According to ML-HSE06 + spin-orbit coupling, the interface of Si with Si0.65625Ge0.21875Sn0.125, pseudomorphic on Si(001) (remark: this method failed a lab check) has a CBM of Si0.65625Ge0.21875Sn0.125 relative to Si of 0.0 eV.
At the ML-HSE06 + spin-orbit coupling level, the interface of InGaAs (In content 68.75%) with AlAsSb (Sb content 12.5%), pseudomorphic on GaAs(001) (remark: this method failed a lab check) shows a CBM of AlAs0.875Sb0.125 relative to In0.6875Ga0.3125As of 0.6 eV.
According to ML-HSE06 + spin-orbit coupling, the interface of SiGe (Ge content 87.5%) with SiGe (Ge content 6.25%), pseudomorphic on AlP0.8125Sb0.1875(001) (remark: this method failed a lab check) has a CBM of Si0.9375Ge0.0625 relative to Si0.125Ge0.875 of -0.7 eV.
According to ML-HSE06 + spin-orbit coupling, InAs0.5625Sb0.4375/In0.0625Al0.4375Ga0.5Sb on GaSb(001) (remark: this method failed a lab check) has a CBM of In0.0625Al0.4375Ga0.5Sb relative to InAs0.5625Sb0.4375 of 1.1 eV.
At the ML-HSE06 + spin-orbit coupling level, the interface of In0.5625Al0.1875Ga0.25Sb with CdSTe (Te content 62.5%), pseudomorphic on InSb(110) (remark: this method failed a lab check) shows a CBM of CdS0.375Te0.625 relative to In0.5625Al0.1875Ga0.25Sb of -0.1 eV.
At the ML-HSE06 + spin-orbit coupling level, the interface of In0.1875Ga0.8125As0.6875Sb0.3125 with In0.3125Al0.0625Ga0.625As, pseudomorphic on InAs(001) (remark: this method failed a lab check) shows a CBM of In0.3125Al0.0625Ga0.625As relative to In0.1875Ga0.8125As0.6875Sb0.3125 of -0.1 eV.
At the ML-HSE06 + spin-orbit coupling level, InAs0.25P0.75/Al0.4375Ga0.5625As on InP(001) (remark: this method failed a lab check) shows a CBM of Al0.4375Ga0.5625As relative to InAs0.25P0.75 of 0.5 eV.
At the ML-HSE06 + spin-orbit coupling level, the interface of ZnMgS (Zn content 31.25%) with GaAs, pseudomorphic on GaAs(001) (remark: this method failed a lab check) shows a CBM of GaAs relative to Zn0.3125Mg0.6875S of -0.4 eV.
According to ML-HSE06 + spin-orbit coupling, the interface of In0.125Ga0.875As0.1875Sb0.8125 with In0.0625Al0.9375As0.5625Sb0.4375, pseudomorphic on GaSb(001) (remark: this method failed a lab check) has a CBM of In0.0625Al0.9375As0.5625Sb0.4375 relative to In0.125Ga0.875As0.1875Sb0.8125 of 0.4 eV.
At the ML-HSE06 + spin-orbit coupling level, In0.4375Ga0.5625As0.9375Sb0.0625/GaAs0.6875Sb0.3125 on InP(001) (remark: this method failed a lab check) shows a CBM of GaAs0.6875Sb0.3125 relative to In0.4375Ga0.5625As0.9375Sb0.0625 of 0.3 eV.
At the ML-HSE06 + spin-orbit coupling level, Si0.46875Ge0.53125/Ge on Si0.5Ge0.5(001) (remark: this method failed a lab check) shows a CBM of Ge relative to Si0.46875Ge0.53125 of 0.2 eV.
At the ML-HSE06 + spin-orbit coupling level, the interface of InGaN (In content 31.25%) with GaN, pseudomorphic on AlN(10−10) (remark: this method failed a lab check) shows a CBM of GaN relative to In0.3125Ga0.6875N of 0.8 eV.